Machine-learning estimates, not calculations

crystal & space group & case & theory & result \\
\hline
monoclinic gallium oxide & - & Re_Ga-Br_O pair & ML-estimated HSE06 & binding energy (positive if they attract) (Fermi level at the conduction band's bottom) 0.1 eV \\
monoclinic hafnium oxide & P2_1/c & Na_i-Ti_Hf pair & ML-HSE06 & binding energy (positive if they attract) (between neutral defects) 2.52 eV \\
3C-SiC & F-43m & B on Si's site next to O on Si's site & ML-estimated HSE06 & binding energy (positive if they attract) (B_Si(-1) + O_Si(0) → B_Si–O_Si(-1)) 0.43 eV \\
α-quartz SiO2 & P3221 & Mg on Si's site next to interstitial N & ML-estimated HSE06 & binding energy (positive if they attract) (Fermi level at mid-gap) 2.17 eV \\
monoclinic ZrO2 & P21/c & Li on Zr's site next to N on O's site & estimated HSE06 & binding energy (positive if they attract) (Fermi level at the host's own trapped hole's level) 2.94 eV \\
wurtzite AlN & P63mc & Y on Al's site next to Zn on Al's site & ML-estimated HSE06 & binding energy (positive if they attract) (Fermi level at the valence band's top) 0.11 eV \\
diamond cubic silicon & Fd-3m & C_i-Pd_Si pair & ML-predicted HSE06 & binding energy (positive if they attract) (Pd_Si(-1) + C_i(0) → Pd_Si–C_i(-1)) 1.71 eV \\